Machine-learning estimates, not calculations

{"formula": "Pnma LaGaO3(001) on Pnma Sb2S3(100)", "xc": "ML-r2SCAN+rVV10", "W_sep [J/m2]": 0.42}
{"formula": "P6/mmm SrPd5(10-10) on Pm-3m TiRe(110)", "xc": "ML-r2SCAN+rVV10", "W_sep [J/m2]": 4.59}
{"formula": "gadolinium titanate (100) covered by LiPb (10-11)", "xc": "ML-r2SCAN+rVV10", "remark": "this method failed a lab check: work of separation", "W_sep [J/m2]": 1.53}
{"formula": "tantalum (110) covered by hexagonal lanthanum (0001)", "xc": "ML-r2SCAN+rVV10", "W_sep [J/m2]": 2.85}